Surrogate-model predictions

ML-predicted r²SCAN+rVV10 predicts that the V8N(110)/LiI(100) interface (remark: this method failed a lab check: work of separation) has a work of separation of 0.9 J m⁻².
ML-predicted r²SCAN+rVV10 gives the AgInSe2(103)/CuInO2(01-12) interface a work of separation of 0.9 J m⁻².
ML-predicted r²SCAN+rVV10 predicts that F-43m CuCl(110) on F-43m ZnTe(110) has a work of separation of 0.2 J m⁻².
ML-predicted r²SCAN+rVV10 predicts that I4/m Ti5Te4(100) on Fm-3m PbS(110) (remark: this method failed a lab check: work of separation) has a work of separation of 0.4 J m⁻².
ML-predicted r²SCAN+rVV10 gives the Mo5Si3(101)/ScPd3(111) interface a work of separation of 3.7 J m⁻².
ML-predicted r²SCAN+rVV10 gives the Ru(0001)/RbAlF4(100) interface (remark: this method failed a lab check: work of separation) a work of separation of 0.5 J m⁻².
ML-predicted r²SCAN+rVV10 predicts that the Na(100)/LaCd(100) interface has a work of separation of 0.8 J m⁻².
ML-predicted r²SCAN+rVV10 gives the TmAu(110)/BaMg2Sb2(10-11) interface (remark: this method failed a lab check: work of separation) a work of separation of 1.1 J m⁻².
ML-predicted r²SCAN+rVV10 predicts that the HfN(100)/NaRhO2(10-14) interface (remark: this method failed a lab check: work of separation) has a work of separation of 3.4 J m⁻².
ML-predicted r²SCAN+rVV10 gives Pnma Ir2Si(010) on P63/mmc Er(0001) a work of separation of 4.5 J m⁻².
ML-predicted r²SCAN+rVV10 gives La(001) on NaCl(110) (rock salt structure) (remark: this method failed a lab check: a work of adhesion's change between two substrates) a work of separation of 0.6 J m⁻².
ML-predicted r²SCAN+rVV10 predicts that the TiSi(210)/monoclinic HfZrO4(001) [ferroelectric hafnia (100)] interface (remark: this method failed a lab check: work of separation) has a work of separation of 1.9 J m⁻².
ML-predicted r²SCAN+rVV10 predicts that the Zr(0001)/Ag(100) interface has a work of separation of 3 J m⁻².
ML-predicted r²SCAN+rVV10 predicts that the CaI2(0001)/AgBr(100) interface has a work of separation of 0.3 J m⁻².
ML-predicted r²SCAN+rVV10 gives the Tc(10-11)/Bi2O2Se(112) interface (remark: this method failed a lab check: work of separation) a work of separation of 2.5 J m⁻².
ML-predicted r²SCAN+rVV10 gives the MgAg(100)/BeS(110) interface (remark: this method failed a lab check: work of separation) a work of separation of 0.6 J m⁻².
ML-predicted r²SCAN+rVV10 gives Fm-3m Pb(110) on Fm-3m ScS(100) a work of separation of 0.7 J m⁻².
ML-predicted r²SCAN+rVV10 gives the HgCdTe2(001) [zincblende (100)]/LaP(100) interface a work of separation of 0.6 J m⁻².
ML-predicted r²SCAN+rVV10 gives the TiIr3(100)/Zr3Te(100) interface a work of separation of 4.8 J m⁻².
ML-predicted r²SCAN+rVV10 gives the Nb2GaC(0001)/RbI(100) interface (remark: this method failed a lab check: work of separation) a work of separation of 0.6 J m⁻².
ML-predicted r²SCAN+rVV10 gives the CuSe2(010)/Sc4C3(110) interface (remark: this method failed a lab check: work of separation) a work of separation of 3.7 J m⁻².
ML-predicted r²SCAN+rVV10 gives the Al(110)/V3Sb(110) interface a work of separation of 4.8 J m⁻².
ML-predicted r²SCAN+rVV10 predicts that the ZrS(001)/Cu2ZnGeS4(001) interface (remark: this method failed a lab check: work of separation) has a work of separation of 1.1 J m⁻².
ML-predicted r²SCAN+rVV10 predicts that the Ba2Nb5O9(001)/Li(111) interface has a work of separation of 2 J m⁻².
ML-predicted r²SCAN+rVV10 gives the TaS2(0001)/Al(111) interface a work of separation of 1.2 J m⁻².
ML-predicted r²SCAN+rVV10 predicts that the YbPd(110)/ZnF2(101) interface (remark: this method failed a lab check: work of separation) has a work of separation of 1.5 J m⁻².
ML-predicted r²SCAN+rVV10 predicts that the MoSi2(001)/YF3(010) interface (remark: this method failed a lab check: work of separation) has a work of separation of 0.4 J m⁻².
ML-predicted r²SCAN+rVV10 predicts that the Ba3SnO(100)/Tb(10-10) interface has a work of separation of 1.4 J m⁻².
ML-predicted r²SCAN+rVV10 predicts that the cubic GeTe(100)/CdSiAs2(101) interface has a work of separation of 0.4 J m⁻².
ML-predicted r²SCAN+rVV10 gives the NbSb2(20-1)/zinc-blende BN(110) interface (remark: this method failed a lab check: work of separation) a work of separation of 0.4 J m⁻².
ML-predicted r²SCAN+rVV10 predicts that P213 CoSi(100) on P6/mmm SrPd5(10-10) has a work of separation of 3.5 J m⁻².
ML-predicted r²SCAN+rVV10 predicts that the TiRu(100)/TmNiSb(100) interface (remark: this method failed a lab check: work of separation) has a work of separation of 3.3 J m⁻².